At the ML-r2SCAN level, MgScGaS4 in Pnma shows a DOS effective mass m*_DOS (holes) of 1.55 m0. At the ML-r²SCAN+rVV10 level, C14H11NO4S in P-1 shows a DOS effective mass m*_DOS (holes) of 8.7 m0. According to ML-r2SCAN, strontium zinc niobate in P-3m1 has a DOS effective mass m*_DOS (holes) of 4.3 m0. According to ML-r2SCAN, Ba1 O3 Sb1 in R-3 has a DOS effective mass m*_DOS (holes) of 2.09 m0. At the ML-r2SCAN level, Al1 Ga1 Gd3 O12 Y3 in P21 shows a DOS effective mass m*_DOS (holes) of 5.6 m0. At the ML-r2SCAN level, O4 Sb2 Sr1 in P21212 shows a DOS effective mass m*_DOS (holes) of 4.1 m0. At the ML-r²SCAN+rVV10 level, In2 Rb4 Te5 in P-1 shows a DOS effective mass m*_DOS (holes) of 3.46 m0. At the ML-r²SCAN+U level, Cl2 Fe2 Ni3 O5 in I4/mmm shows a DOS effective mass m*_DOS (holes) of 4.3 m0. At the ML-r2SCAN level, lithium nickel phosphate in Cc shows a DOS effective mass m*_DOS (holes) of 8.0 m0. According to ML-r2SCAN, LiCuO2 in Fd-3m has a DOS effective mass m*_DOS (holes) of 6.6 m0. At the ML-r²SCAN+rVV10 level, As2 Ba1 Co1 F18 Rb3 in P-6m2 shows a DOS effective mass m*_DOS (holes) of 18.0 m0. According to ML-r²SCAN+rVV10, Br2 Cs2 Ge1 I2 in I4/mmm has a DOS effective mass m*_DOS (holes) of 0.60 m0.